Estimates, from a fitted model

compound | ML-estimated bulk modulus [GPa]
YSrSbO, 64
HfYNb (P6$_{3}$/mmc), 80
Fe$_{3}$Sb$_{2}$I$_{4}$O$_{4}$, 23
Pr$_{2}$Ge$_{4}$N$_{6}$C, 110
Gd3SO7, 120
TiGe, 130
YGeO$_{3}$, 140
TiVGaC, 180
YbI$_{2}$, 17
Gd$_{6}$YS$_{12}$, 80
Re$_{2}$B, 400
Nd5Fe3O12, 150
Ga6MnY2, 80
LiMg2ReSe6, 43
LaP$_{2}$Pt$_{2}$, 140
GdHO2, 100